Surrogate-model predictions

formula, symmetry, system, theory, result
zinc blende Si0.5Ge0.5, -, "Cu_{i}-Zn_{Si} pair, ordered mixed crystal", ML-HSE06, binding energy (positive if they attract) (Fermi level at the valence band's top) 0.67 eV
zinc blende gallium antimonide, "F-43m, No. 216", W_{Ga}-Li_{Ga} pair, surrogate HSE06, binding energy (positive if they attract) (between neutral defects) 0.99 eV
ordered Hf0.5Zr0.5O2, "Pc, No. 7", "Si_{Hf}-Na_{Hf} pair, ordered mixed crystal", surrogate HSE06, binding energy (positive if they attract) (Na_Hf(0) + Si_Hf(0) → Na_Hf–Si_Hf(0)) 1.41 eV
Si2N2O, Cmc21, Ba on Si's site next to interstitial Cr, ML-predicted HSE06, binding energy (positive if they attract) (Fermi level at the conduction band's bottom) -0.25 eV
theta-aluminium oxide, -, Sn_{Al}-Cd_{Al} pair, ML-estimated HSE06, binding energy (positive if they attract) (Fermi level at the valence band's top) -0.33 eV
HfO2 (hafnium dioxide), "Pca2_1, No. 29", Na_{i}-Sc_{Hf} pair, surrogate HSE06, binding energy (positive if they attract) (Sc_Hf(0) + Na_i(+1) → Sc_Hf–Na_i(+1)) 0.24 eV
4H-silicon carbide, -, Te_{Si}-P_{C} pair, surrogate HSE06, binding energy (positive if they attract) (Fermi level at the conduction band's bottom) 0.5 eV
silicon-I, -, Si_{i}-Fe_{Si} pair, ML-predicted HSE06, binding energy (positive if they attract) (Fe_Si(0) + Si_i(+2) → Fe_Si–Si_i(+2)) 1.32 eV
zircon-type hafnium orthosilicate, -, In_{Hf}-Fe_{Hf} pair, ML-predicted HSE06, binding energy (positive if they attract) (between neutral defects) 0.69 eV
wurtzite GaN, P63mc, C on Ga's site next to interstitial Ga, ML-estimated HSE06, binding energy (positive if they attract) (C_Ga(+1) + Ga_i(+1) → C_Ga–Ga_i(+2)) 3.26 eV
β-silicon nitride, -, Si_{N}-Mn_{Si} pair, surrogate HSE06, binding energy (positive if they attract) (between neutral defects) 4.05 eV
monoclinic zirconium oxide, -, V_{O}-Cd_{Zr} pair, ML-predicted HSE06, binding energy (positive if they attract) (Cd_Zr(-2) + v_O(0) → Cd_Zr–v_O(-2)) 1.12 eV
ZnTe, F-43m, interstitial F next to interstitial H, ML-predicted HSE06, binding energy (positive if they attract) (Fermi level at the conduction band's bottom) -0.24 eV
InGaZnO4, P2/m, "Be on In's site next to Mg on Ga's site, an ordered alloy", surrogate HSE06, binding energy (positive if they attract) (between neutral defects) 0.65 eV
rutile SnO2, P42/mnm, Cd on Sn's site next to I on O's site, estimated HSE06, binding energy (positive if they attract) (Cd_Sn(-1) + I_O(+1) → Cd_Sn–I_O(0)) 1.91 eV
beta-gallia, -, Sn_{Ga}-Na_{Ga} pair, estimated HSE06, binding energy (positive if they attract) (Fermi level at mid-gap) 0.87 eV
zinc blende gallium(III) arsenide, -, F_{i}-B_{Ga} pair, estimated HSE06, binding energy (positive if they attract) (B_Ga(0) + F_i(+1) → B_Ga–F_i(+1)) 0.27 eV
rutile (titania), -, Ti_{i}-Sr_{Ti} pair, ML-predicted HSE06, binding energy (positive if they attract) (Sr_Ti(-2) + Ti_i(+2) → Sr_Ti–Ti_i(0)) 0.49 eV
quartz (silicon dioxide), "P3_221, No. 154", V_{Si}-Sb_{Si} pair, estimated HSE06, binding energy (positive if they attract) (Sb_Si(+1) + v_Si(-2) → Sb_Si–v_Si(-1)) 3.99 eV
wurtzite aluminum nitride, -, Na_{i}-Sr_{Al} pair, estimated HSE06, binding energy (positive if they attract) (Fermi level at the valence band's top) -0.06 eV
diamond-cubic Ge, Fd-3m, La on Ge's site next to interstitial O, ML-estimated HSE06, binding energy (positive if they attract) (La_Ge(+1) + O_i(0) → La_Ge–O_i(+1)) 0.91 eV
C, Fd-3m, Co on C's site next to interstitial K, surrogate HSE06, binding energy (positive if they attract) (Co_C(+1) + K_i(+1) → Co_C–K_i(+2)) -0.19 eV
α-quartz germanium oxide, -, Mn_{i}-Mo_{Ge} pair, ML-HSE06, binding energy (positive if they attract) (Mo_Ge(+1) + Mn_i(+1) → Mo_Ge–Mn_i(+2)) 0.19 eV
ZB indium(III) phosphide, -, Sb_{In}-La_{In} pair, ML-predicted HSE06, binding energy (positive if they attract) (between neutral defects) 0.07 eV